Output of a DFT surrogate for possibly hypothetical materials (not first-principles results).

With ML-r2SCAN meta-GGA, we obtain for RhFeZr$_4$ (P4/mcc) a resistivity at 300 K of 128 μΩ cm.

With ML-r2SCAN meta-GGA, we obtain for Sc4NiP (P4/mcc) a resistivity at 300 K of 117 μΩ cm.

Calculations on Sc3Co5P5 (Cm) with ML-r2SCAN meta-GGA yield a resistivity at 300 K of 86 μΩ cm.

Calculations on Ru$_2$Mo$_3$Sn$_4$Nb$_{15}$La$_{10}$ (Pm) with ML-r2SCAN meta-GGA yield a resistivity at 300 K of 173 μΩ cm.

Calculations on FeNb$_3$B$_7$ (Cmcm) with ML-r2SCAN meta-GGA yield a resistivity at 300 K of 30 μΩ cm.

Calculations on ZnGd$_2$GeSi$_2$ (Pmm2) with ML-r2SCAN meta-GGA yield a resistivity at 300 K of 34 μΩ cm.

With ML-r2SCAN meta-GGA, we obtain for Mo$_4$Ge$_3$Zr (R3) a resistivity at 300 K of 99 μΩ cm.

Calculations on Cu$_3$Zn$_4$Zr$_{12}$N$_7$ (Cmcm) with ML-r2SCAN meta-GGA yield a resistivity at 300 K of 82 μΩ cm.

With ML-r2SCAN meta-GGA, we obtain for Pd$_2$CaSi$_2$ (I4/mmm) a resistivity at 300 K of 16 μΩ cm.

Calculations on Ga$_5$Rh$_3$Y$_2$ (Cmc2$_1$) with ML-r2SCAN meta-GGA yield a resistivity at 300 K of 67 μΩ cm.

Calculations on Gd$_2$SeBr$_2$ (P-3m1) with ML-GGA-PBEsol yield a resistivity at 300 K of 84 μΩ cm.

With ML-r2SCAN meta-GGA, we obtain for Pd$_6$Ca$_2$Ge (Pmm2) a resistivity at 300 K of 16 μΩ cm.

With ML-GGA-PBEsol, we obtain for Zr$_2$YS$_4$ (C2/m) a resistivity at 300 K of 72 μΩ cm.

Calculations on Hg$_7$Pu (I4/mmm) with ML-GGA-PBEsol yield a resistivity at 300 K of 73 μΩ cm.

With ML-r2SCAN meta-GGA, we obtain for ScTi7Mn4H4C8 (P63/mmc) a resistivity at 300 K of 76 μΩ cm.

Calculations on Fe3PtN (Pm-3m) with ML-GGA-PBEsol yield a resistivity at 300 K of 34 μΩ cm.